Learned estimates of DFT results (not first-principles results).

Calculations on Nb2ZrO7 (space group No. 194) with ML-r2SCAN yield an estimated energy band gap of 2.93 eV.
Calculations on Ni3FeLu5Sb11 (space group No. 1) with ML-r2SCAN yield an intraband plasma frequency of 2.93 eV.